Approximate values from a learned model for real and hypothetical materials (not first-principles results):

Calculations on amorphous Hf$_{0.54}$Lu$_{0.35}$Si$_{0.11}$O$_{1.82}$ with ML-r2SCAN+rVV10 (remark: a learned potential made the glass) yield a formation energy E$_f$ of -3.7 eV/atom.
Calculations on amorphous Fe$_{0.71}$Nb$_{0.15}$Si$_{0.14}$ with ML-DFT-r2SCAN (remark: a learned potential made the glass) yield a formation energy E$_f$ of 0.0 eV/atom.
With ML-r2SCAN+rVV10, we obtain for amorphous Nb$_{0.67}$Hf$_{0.17}$La$_{0.11}$Al$_{0.05}$O$_{2.25}$ (remark: a learned potential made the glass) a formation energy E$_f$ of -3.1 eV/atom.
With ML-r2SCAN+rVV10, we obtain for amorphous Ni74Ga26 oxide (remark: a learned potential made the glass) a formation energy E$_f$ of -1.6 eV/atom.